{"compound": "Al3Cu2AgP2S10", "space_group": "P-1, No. 2", "method": "ML-DFT (r2SCAN)", "static relative permittivity": 8.4}
{"compound": "NiBe3O", "space_group": "P-4m2, No. 115", "method": "ML-DFT (r2SCAN)", "E_form [eV/atom]": -1.11}
{"compound": "RbKSn2Sb2", "space_group": "P3m1, No. 156", "method": "ML-optB86b-vdW", "E_form [eV/atom]": -0.34}
{"compound": "Fe2AuZn", "space_group": "P4/mmm, No. 123", "method": "ML-hybrid DFT (HSE06)", "predicted bandgap [eV]": 0.00}
{"compound": "BaZn3Se4", "space_group": "Pm-3n, No. 223", "method": "ML-PBEsol+U", "ε_inf": 6.77}
{"compound": "Na4Ag2O", "space_group": "P4/nmm", "system": "(001) surface", "method": "ML-DFT (r2SCAN)", "work function φ [eV]": 2.34}
{"compound": "CdInPS", "space_group": "R3m, No. 160", "system": "P(S) defect", "method": "ML-r2SCAN+rVV10 with HSE06 band edges", "remark": "further charges may be stable", "ε(0/−) − E_v [eV]": 0.13}
{"compound": "Y2Tc3Si", "space_group": "P6_3/mmc, No. 194", "method": "ML-r2SCAN+rVV10", "shear modulus G [GPa]": 55}
{"compound": "La2Mg7Zn7", "space_group": "Immm", "method": "ML-r2SCAN+rVV10", "predicted bandgap [eV]": 0.00}
{"compound": "HfS2 monolayer contacted by Sn(101)", "method": "ML-r2SCAN+rVV10", "unrelaxed W_sep [J/m2]": 0.39}
{"compound": "Cu5AuZn4", "space_group": "P4/mmm, No. 123", "method": "ML-DFT (r2SCAN)", "shear modulus G [GPa]": 36.6}
{"compound": "Si(110) covered by V3Pd, with Te segregated at the interface", "method": "ML-r2SCAN with HSE06 band edges", "remark": "this method failed a lab check", "Schottky barrier to the conduction band [eV]": 0.30}
{"compound": "Y2PO", "space_group": "Pmmn, No. 59", "method": "ML-r2SCAN+rVV10", "shear modulus G [GPa]": 54}
{"compound": "bilayer of FeCl3", "method": "ML-r2SCAN+rVV10", "remark": "this method failed a lab check", "reversible work of separation per unit interface area [J/m2]": 0.192}
{"compound": "glassy (La2O3)0.587(HfO2)0.413", "method": "ML-r2SCAN+rVV10", "remark": "a learned potential made the glass", "tensile modulus [GPa]": 90}
{"compound": "AuInS2", "space_group": "Cc", "system": "interstitial Na, in the growth that favours it most", "method": "ML-r2SCAN with HSE06 band edges", "remark": "further charges may be stable", "defect formation energy with E_F halfway between the VBM and CBM [eV]": 1.06}
{"compound": "ZrCuZn", "space_group": "P-62m", "method": "ML-DFT (r2SCAN)", "E_form [eV/atom]": -0.28}
{"compound": "MoSe2(0001) (P6_3/mmc) covered by ZnO2H2(001) (P2_12_12_1)", "method": "ML-r2SCAN+rVV10 with HSE06 band edges", "valence band step from MoSe2 to ZnO2H2 [eV]": -2.26}
{"compound": "SrGaAlTe4", "space_group": "P4/nbm, No. 125", "method": "ML-r2SCAN and r2SCAN+rVV10", "ε_inf": 7.28}
{"compound": "Sc(0001) deposited on BeO(10−10)", "method": "ML-r2SCAN+rVV10", "remark": "this method failed a lab check", "interfacial cleavage energy [J/m2]": 1.25}
{"compound": "La5AlRu2W4", "space_group": "C2/m, No. 12", "method": "ML-DFT (r2SCAN)", "E_form [eV/atom]": -0.07}
{"compound": "Ca3SeS2", "space_group": "Cc, No. 9", "method": "ML-hybrid DFT (HSE06)", "E_form [eV/atom]": -2.08}
{"compound": "Mg2Au5Al", "space_group": "Pbam, No. 55", "method": "ML-DFT (r2SCAN)", "predicted bandgap [eV]": 0.00}
{"compound": "In0.375Al0.625As0.625P0.375/Hg0.3125Cd0.6875Se on In0.5Ga0.5As(001)", "method": "ML-HSE06 + spin-orbit coupling", "remark": "this method failed a lab check", "valence band step from Hg0.3125Cd0.6875Se to In0.375Al0.625As0.625P0.375 [eV]": 0.11}